Ga2RuV2 (C2/m)
functional: ML-DFT-r2SCAN
stiffness matrix element C13: 102 GPa

Si0.79Mg0.21OxNy glass (N/(N+O) = 0.5)
functional: ML-r²SCAN with HSE06's shift
remark: a learned potential made the glass; this method failed a lab check
refractive index at 633 nm: 1.79